The following values are all machine-learning estimates of the named functional's results, rather than calculations or measurements. Some random noise has been added.

Applied to a pair of adjacent defects in WS2 (P63/mmc) comprising an extra C atom between lattice sites and a single Te atom replacing S, ML-estimated HSE06 gives the pair binding strength (energy by which the neutral pair lies below its separate neutral constituents) as 0.0 eV.
Density functional theory with ML-estimated HSE06 puts the pair dissociation energy (energy needed to split the neutral pair into isolated neutral defects) for a pair of adjacent defects in TiO2 (P42/mnm) comprising interstitial O and one Pd atom in place of a host Ti atom at 0.12 eV.
At the ML-estimated HSE06 level, the defect-pair binding energy (all species neutral, positive for attraction) for the 1NN complex of an interstitial O atom with Ni substituting for Al in wurtzite AlN is about 1.26 eV.
Based on ML-estimated HSE06, the binding energy (neutral pair relative to its separate neutral parts, positive if bound) for tetragonal SrTiO3 containing the B-on-Sr substitution and the Sr vacancy as nearest neighbours is estimated at 3.0 eV.
Checked the ML-estimated HSE06 pair binding energy (neutral charge states, negative if unbound) for C (Fd-3m) containing one Cu atom in an interstitial position and the Ti_C substitutional defect as nearest neighbours and got 3.3 eV.
The table lists the ML-estimated HSE06 pair binding energy for the B interstitial and interstitial C in adjacent positions in the diamond lattice (remark: all defects neutral) as 5.40 eV.
The value we adopt for the ML-estimated HSE06 neutral-pair binding energy (positive when the pair is more stable than its separate neutral parts) of the Ru_Al substitutional defect and one As atom in place of a host O atom in adjacent positions in the θ-Al2O3 lattice is 1.7 eV.
Checked the ML-estimated HSE06 pair binding energy (energy of the isolated neutral defects minus that of the neutral pair) for one Hf atom in place of a host B atom and Nb at an interstitial site in adjacent positions in the BAs lattice and got 2.3 eV.
Here the defect-defect binding energy for a vacancy left by a missing N atom paired with Hf on the N sublattice at nearest-neighbour distance in Si2N2O (Cmc21) (remark: all defects neutral) is given by ML-estimated HSE06 as 2.1 eV.
The entry for the Na_i defect and F on the C sublattice on neighbouring sites in 4H-SiC records the ML-estimated HSE06 neutral complex binding energy as 2.3 eV.
Using ML-estimated HSE06, we find that the pairwise binding energy for Zr substituting for Sc in the first coordination shell of interstitial F in bixbyite Sc2O3 (remark: all defects neutral) is 4.6 eV.
With ML-estimated HSE06, the pair binding strength (energy by which the neutral pair lies below its separate neutral constituents) for the nearest-neighbour configuration of a single Sr atom replacing B and Mn on the B sublattice in BN (P63/mmc) is about 1.7 eV.
In ML-estimated HSE06, the binding energy associated with the 1NN complex of one Cu atom in an interstitial position with a single Ti atom replacing Y in Y2O3 (remark: all defects neutral) is 0.4 eV.
With exchange and correlation described by ML-estimated HSE06, the binding energy (cost of moving the two defects far apart, all species neutral) for Pd substituting for Ge next to the Br_O substitutional defect in GeO2 (P3121) is about 5.2 eV.
For a pair of adjacent defects in Si2N2O comprising substitutional B on the N site and a single F atom replacing O, ML-estimated HSE06 gives the pair binding strength (energy by which the neutral pair lies below its separate neutral constituents) as 4.47 eV.
